Surrogate-model predictions for possibly hypothetical materials (not calculations):

Calculations on monoclinic V₈FeCo₃Rh₂₁S₇ (No. 11) with ML-r²SCAN+U yield a vibrational free energy (100 K) of 33.7 meV/atom.
Calculations on hexagonal Mn₅AgSn₃ (No. 193) with ML-r2SCAN yield a vibrational free energy (100 K) of 19.7 meV/atom.